Estimates, from a fitted model

Columns: ML-estimated band gap [eV]; ML-estimated volume modulus [GPa]
GeGd₂O₃Br₂: 3.5 55
AlErSe₂O₉: 5.0 63
HfCu3Sb6F40: 3.8 20.7
In₀.₉Ni₀.₁Te: 0.54 33.4
Cs₃Ag₂SbTe₈Bi₂: 0.52 26.0
WZn₂SeO₇: 4.4 48.5
La4GaAsS9: 2.3 58
InKO₂: 3.8 98
SrSF: 2.8 55
V₁.₉₆Fe₀.₀₄O₅: 2.0 71
AlCr₂K₃Se₁₁: 1.3 20.1
Ge₀.₈₄Sn₀.₁₆Sb₂Te₄: 0.39 33.8
Tb6Cd(GeSe7)2: 1.8 60
Cs₂TeBrF₅: 3.6 13.7
Cs₃SeF: 3.4 17.6
CdBaSeS: 2.5 44.6
In₀.₀₄Ga₀.₉₆N (#216): 3.0 192
SrTl₂SiS₄: 2.6 30.4
La₂CoIr₀.₉₈Sb₀.₀₂O₆: 0.31 162
GaRbS₃: 2.8 20.5
CuK₄Sb₂Cl₁₂: 1.5 18.0
Ga₀.₀₂Al₀.₉₈As: 2.2 74
Si₀.₉₆Ir₀.₀₄: 0.8 101
Lu₀.₆₇Tm₀.₃₃VO₄ (#141): 3.7 141
ZnSr₂Se₃ (#62): 2.8 47.0
Ca₀.₄₅Zn₀.₅₅O: 4.2 111
Gd₃AsS₅Br₂: 2.5 45.4
Tl2Bi4S7: 0.8 33.9
InSb₀.₃₄As₀.₆₆ (#216): 0.15 56
NaRbSe: 2.7 21.5
Cu₂NaTeS₆: 1.7 33.0
Ga₇AlSb₈: 0.9 57